AsH9C7BrCl3 in P21/c / ML-r²SCAN+rVV10 shifted to the HSE06 gap / index of refraction n for 589 nm light 1.89
KRbAg2I4 in No. 2 / ML-r²SCAN+rVV10 shifted to the HSE06 gap / index of refraction n for 589 nm light 2.02